tetragonal ZnSnP₂ (001) (I-42d, tetragonal) was studied in an ML model of the study of adsorption in HSE06 (starting from r²SCAN's structures), where its HSE06-calculated hydrogen adsorption energy ΔE_H equals -0.36 eV. Within ML-RPBE, cubic La₂MnGa₆ (331) (Fm-3m, cubic) is found to have an oxygen adsorption energy calculated with the RPBE functional of -1.21 eV. cubic HfIn (110) (Pm-3m, cubic) was studied in ML-BEEF-vdW, on RPBE's structures, where its N adsorption energy (BEEF-vdW) equals -1.89 eV. Within ML-RPBE, tetragonal Al₈Si (301) (I4/mmm, tetragonal) is found to have a nitrogen adsorption energy calculated with the RPBE functional of -1.06 eV. Within ML-DFT-r2SCAN, triclinic LiCu₃GaSi₂S₇ (100) (P1, triclinic) is found to have a S adsorption energy (r2SCAN) of 0.08 eV. Within ML-DFT-r2SCAN, the (010) surface of YRh4AgHg (Cmmm) is found to have a H₂O adsorption energy (r2SCAN) of -0.29 eV. Within ML-DFT-r2SCAN, the (11-2) surface of HfNb5C4 (C2/m) is found to have a H adsorption energy (r2SCAN) of -1.26 eV. Within an ML model of the study of adsorption in HSE06 (starting from r²SCAN's structures), rhombohedral Au₂SnTe₂ (10-14) (R-3m, rhombohedral) is found to have a HSE06-calculated oxygen adsorption energy ΔE_O of 1.77 eV. monoclinic CrNi₆Sn (010) (P2₁/c, monoclinic) was studied in ML-RPBE, where its oxygen adsorption energy calculated with the RPBE functional equals -0.28 eV. Within ML-RPBE, orthorhombic Ti₂Mn₄Al₇ (150) (Cmcm, orthorhombic) is found to have a ΔE_CH₃* (RPBE) of 0.36 eV. orthorhombic Cs₂PoS₂ (001) (Cmc2₁, orthorhombic) was studied in an ML model of the study of adsorption in HSE06 (starting from r²SCAN+rVV10's structures), where its HSE06-calculated oxygen adsorption energy ΔE_O equals 1.64 eV. rhombohedral Sn₂SbTe₄ (01-12) (R-3m, rhombohedral) was studied in ML-RPBE, where its hydrogen adsorption energy calculated with the RPBE functional equals 0.38 eV. Within ML-RPBE, monoclinic Li₂SeGe₂ (11-2) (P2₁/m, monoclinic) is found to have a carbon adsorption energy calculated with the RPBE functional of 3.97 eV. Within ML-RPBE, monoclinic Y₂MoN₃ (010) (C2/m, monoclinic) is found to have an oxygen adsorption energy calculated with the RPBE functional of -1.31 eV. Within an ML model of the study of adsorption in HSE06 (starting from r²SCAN's structures), hexagonal Nb₄GaSnC₂ (0001) (P-6m2, hexagonal) is found to have a HSE06 adsorption energy of CO of -2.78 eV. rhombohedral SrCaSe₂ (10-11) (R-3m, rhombohedral) was studied in an ML model of the study of adsorption in HSE06+D4 (starting from r²SCAN+rVV10's structures), where its H adsorption energy (HSE06+D4) equals 1.22 eV.